Machine-learning estimates for real and hypothetical materials.

## SbPd10Pt4Au in Pmmm
ML-r2SCAN results
elastic constant (C11): 258 GPa

## Si4SrTi4Y3 in No. 99
ML-r2SCAN results
elastic constant (C11): 139 GPa

## Ga4NiPtY2 in No. 38
ML-r2SCAN results
elastic constant (C11): 171 GPa

## AlCrPtSe4 in No. 12
ML-r2SCAN+rVV10 results
elastic constant (C11): 108 GPa

## Cr2PtRh8 in No. 12
ML-r2SCAN results
elastic constant (C11): 408 GPa

## CuPt2Si2Sr in No. 164
ML-r2SCAN results
elastic constant (C11): 219 GPa

## Ag2BaGaSn in No. 44
ML-r2SCAN results
elastic constant (C11): 93 GPa

## C15H15Br5Cu5N3S3 in No. 8
ML-r2SCAN+rVV10 results
elastic constant (C11): 36 GPa

## Co2Te2Zn in No. 65
ML-r2SCAN results
elastic constant (C11): 91 GPa

## CuGe4La2Rh3 in No. 115
ML-r2SCAN results
elastic constant (C11): 173 GPa

## Cu2AgAu2Bi2 in C2/m
ML-r2SCAN results
elastic constant (C11): 120 GPa

## MnSbSe2Cl in Pnma
ML-r2SCAN+rVV10 results
elastic constant (C11): 69 GPa

## Be4CsCu3Ir3Pt in No. 38
ML-r2SCAN results
elastic constant (C11): 242 GPa

## SiAl4Pt3 in Immm
ML-r2SCAN results
elastic constant (C11): 217 GPa

## Ga3HfSi4Y2 in No. 115
ML-r2SCAN results
elastic constant (C11): 130 GPa

## CrNi5V in No. 123
ML-r2SCAN results
elastic constant (C11): 289 GPa